Q: What does ML-r2SCAN shifted to the HSE06 gap give for Ra3CaSb2O9 (space group P-3m1)?
A: The constringence is 27.2.